Crystal; Space group; Case; Theory; Remark; Result
orthorhombic Cu1 K1 Se4 Sm2; Cmcm, No. 63; -; ML-r2SCAN+rVV10; -; CBM effective mass 0.60 mₑ
amorphous Al0.63Si0.27Mg0.07Ti0.03O1.615; -; -; ML-r2SCAN; a learned potential made the glass; predicted energy gap including band tails 3.46 eV
amorphous HfLaOxNy (Hf:La = 93:7, O:N = 53:47); -; -; ML-r2SCAN+rVV10; a learned potential made the glass; formation energy -2.77 eV/atom
(100) tetragonal Co3 Ni7 Pr2 Zn1 surface; I-4m2, No. 119; -; ML-r2SCAN; -; E_surf 1.75 J m-2
orthorhombic Se1 Sn1; Cmcm, No. 63; -; ML-r2SCAN+rVV10; -; modulus of rigidity (G) 19.0 GPa
rhombohedral H2 I1 O1 Rb5; R-3, No. 148; -; ML-r2SCAN+rVV10; -; hole effective mass m_h* 14.4 mₑ
tetragonal As1 Li2 Rb1 Se4; I-42m, No. 121; -; ML-HSE06; -; predicted band gap 1.95 eV
TaAl3 on GaSb(001); -; -; ML-r2SCAN; -; interface energy E_int 1.32 J m-2
amorphous Si87Na7Ge6 oxide; -; -; ML-r2SCAN with HSE06's shift; "a learned potential made the glass; this method failed a lab check"; predicted optical band gap E_g from the Tauc plot 6.51 eV
tetragonal Ga1 Na1 S4 Zn2; I-42m, No. 121; calculated at 300 K; ML-r2SCAN; -; isotopically pure lattice thermal conductivity 5.8 W/(m K)
KTl7U2O10; Cm; -; ML-r2SCAN; -; hole effective mass m_h* 1.73 mₑ
(100) monoclinic Al1 B1 Mg1 O4 surface; P2_1/m, No. 11; from the bulk band edges; ML-HSE06; -; valence band maximum below the vacuum level 6.91 eV
monoclinic Ba3 In6 Pb2 Ti1; Cm, No. 8; -; ML-r2SCAN; -; predicted band gap 0.00 eV
Bi3In5Te12; P-1; -; ML-HSE06; -; static k value 35.2
CaPt5; P6/mmm; -; ML-r2SCAN; -; intrinsic resistivity at 300 K 17.4 micro-ohm cm
RbCaSbCl6; P312; -; ML-HSE06; -; predicted band gap 4.41 eV
trigonal Cl7 Se1 Sn3; P3, No. 143; -; ML-r2SCAN+U+rVV10; without LO-TO splitting; maximum zone-center phonon frequency (no LO-TO splitting) 304 1/cm
amorphous Hf85Mg15 oxide; -; -; ML-r2SCAN; a learned potential made the glass; dielectric constant κ (static) 18.5
Bi(HTeF3)(TeF3); Cc; H vacancy, in the growth that favours it most; ML-r2SCAN+rVV10 with HSE06 band edges; further charges may be stable; midgap formation energy 0.28 eV
trigonal As1 Cd2 Se2 Sm1; P-3m1, No. 164; neutral vacant Se site, at the Se-rich extreme; ML-r2SCANh; -; defect formation enthalpy ΔH_f 3.50 eV
rhombohedral Al1 F3 I3 Tl2; R3m, No. 160; -; ML-r2SCAN+rVV10; -; hole effective mass m_h* 1.00 mₑ
monoclinic B15 Nb2 Ni5 Ta3; C2/c, No. 15; -; ML-r2SCAN; -; E_form -0.54 eV/atom
Zr2Nb4Co7; R-3m; (10-11) surface; ML-r2SCAN; -; E_surf 2.49 J m-2
orthorhombic Fe1 Ga3 N4; Cmcm, No. 63; -; ML-HSE06; -; predicted band gap 2.64 eV